Surrogate-model predictions (not simulated directly).

| Compound | Symmetry | Case | Functional | Remark | Result |
|---|---|---|---|---|---|
| monolayer ZrSe2 on TiN(110) | - | - | ML-r2SCAN+rVV10 | - | unrelaxed work of separation W_sep 1.49 J/m^2 |
| FeSc6I10 | P-1, triclinic | - | ML-r2SCAN+rVV10 | - | average electron effective mass 7.9 mₑ |
| C8H5MnYO5 | C2/c | - | ML-r2SCAN+rVV10 | - | valence-band hole effective mass 24.4 mₑ |
| HfO2 with a crystalline TaTiN2 metal gate, with 2 interfacial O atoms per nm² | - | - | ML-DFT (r2SCAN) | a learned potential made the glass | unrelaxed work of separation 3.55 J/m^2 |
| melt-quenched amorphous Al2O3–SiO2–Ta2O5 (36.2 mol% Al2O3, 55.1 mol% SiO2, 8.7 mol% Ta2O5) | - | - | an ML model of a learned potential | - | mass density (ρ) 3.21 g/cm^3 |
| Sr4Hf2Zn2Ga6Si9Ge(0 1 0) surface | Cm, monoclinic | - | an ML model of the study of adsorption in HSE06+D4 (starting from r2SCAN's structures) | - | ΔE_ads of H (HSE06-D4) -0.60 eV |
| LiY2SbO6 | P21/c, monoclinic | - | ML-DFT (r2SCAN) | - | predicted band gap E_g 4.95 eV |
| LaFe3Ge2 | P63/mmc | - | ML-r2SCAN, quasi-harmonic to first order | - | r2SCAN-calculated average linear thermal expansivity at T = 300 K 11.9 ppm/°C |
| Al2O3 with a crystalline TiHf metal gate, with 4.5 interfacial O atoms per nm² | - | - | ML-DFT (r2SCAN) | a learned potential made the glass; this method failed a lab check | metal gate effective work function 3.53 eV |
| Hf7TiSn8O32(1 0 1) surface | Fmmm, orthorhombic | - | ML-DFT (r2SCAN) | - | ionization potential 7.29 eV |
| (Mg,B)O_x-inserted amorphous SiO2/HfO2 (inserted cations: 75% Mg, 25% B) | - | - | ML-DFT (r2SCAN) | a learned potential made the glass; this method failed a lab check; the HfO2 is largely crystalline | shift in threshold voltage -0.288 V |
| Ca2CdGeCl8 | I4122 | - | ML-r2SCAN+rVV10 | - | valence-band hole effective mass 2.38 mₑ |
| CsMgO2 | Pna21, orthorhombic | Li-for-Mg substitution | ML-r2SCAN with HSE06 band edges | further charges may be stable | acceptor ionization energy (0/-) 1.68 eV |
| Y6BeSe5 | C2/m | (100) surface | ML-DFT (r2SCAN) | - | WF 2.84 eV |
| Ta3MnSe2 | P4mm, tetragonal | - | ML-r2SCAN+D4 | - | bulk modulus 73 GPa |
| ZrO2 with a Sr3Ni metal gate, with 2 interfacial O atoms per nm² | - | - | ML-DFT (r2SCAN) | a learned potential made the glass | unrelaxed work of separation 3.09 J/m^2 |
| BaMg(CO3)2 | R-3c, rhombohedral | Al-for-Mg substitution | ML-r2SCAN with HSE06 band edges | further charges may be stable | transition level ε(+/0) measured from the VBM 5.10 eV |
| Y6Mg23Pt | Fm-3m, cubic | - | ML-DFT (r2SCAN) | - | bulk modulus 44.4 GPa |
| tetragonal NbPd3 (001) on hexagonal V2AlC (0001) | - | - | ML-r2SCAN+rVV10 | this method failed a lab check | interface separation energy 5.22 J/m^2 |
| bilayer Ta4Co2PdSe12 | - | - | ML-r2SCAN+rVV10 | this method failed a lab check | separation work 0.340 J/m^2 |
| Mo5C4 | I4/m, tetragonal | Mo diffusing interstitially, path: the easiest | ML-r2SCAN on a learned potential's paths | - | diffusion barrier 0.81 eV |
| O2IAs | Cmcm, orthorhombic | - | ML-DFT (r2SCAN) | - | formation energy per atom -0.81 eV/atom |
| monolayer MoS2 with a Ti0.6B0.4O1.8 overlayer | - | - | ML-r2SCAN with hybrid band edges | a learned potential made the glass; this method failed a lab check | ΔE_c (Ti0.6B0.4O1.8 relative to MoS2) 0.83 eV |
| amorphous Al0.67Hf0.27Ti0.06O1.665 | - | - | ML-r2SCAN+rVV10 | a learned potential made the glass | mass density (ρ) 5.34 g/cm^3 |